Machine-learning estimates, not calculations

Task: estimate the estimated r2SCAN+rVV10 result for orthorhombic MgGeN$_2$(100) grown on cubic C(111).
Answer: work of separation 3.53 J m-2

Task: estimate the estimated r2SCAN+rVV10 result for hexagonal Dy(10$\bar{1}$1) grown on tetragonal CoPt(101).
Answer: work of separation 3.87 J m-2

Task: estimate the estimated r2SCAN+rVV10 result for cubic ZrRh$_3$(111) grown on hexagonal Na$_3$Sb(10$\bar{1}$0) (remark: this method failed a lab check: work of separation).
Answer: work of separation 1.23 J m-2

Task: estimate the estimated r2SCAN+rVV10 result for Fm-3m Pt(100) on Pm-3m ScPd3(110).
Answer: work of separation 4.36 J m-2

Q: What does estimated r2SCAN+rVV10 give for Sc(0001) on a ScB$_2$(10$\bar{1}$1) substrate (remark: this method has passed no lab check, and failed one on pairs that react)?
A: The work of separation is 3.09 J m-2.

Task: estimate the estimated r2SCAN+rVV10 result for tetragonal WSi$_2$(101) grown on orthorhombic Sr$_2$Ge(010) (remark: this method failed a lab check: work of separation).
Answer: work of separation 2.02 J m-2

Task: estimate the estimated r2SCAN+rVV10 result for P4/mmm TiAl(101) on P41212 SiO2(101) (remark: this method failed a lab check: work of separation).
Answer: work of separation 2.71 J m-2

Q: What does estimated r2SCAN+rVV10 give for Pnma TiSi(001) on P63mc ZnO(10-10) (remark: this method failed a lab check: work of separation)?
A: The work of separation is 1.77 J m-2.